Surrogate-model predictions

compound	space group	case	method	pair binding energy (In_Hf(-1) + v_Hf(-4) → In_Hf–v_Hf(-5)) [eV]
monoclinic HfO2	P21/c	first-neighbour pair formed by one In atom in place of a host Hf atom and a single Hf vacancy	ML-HSE06	-0.66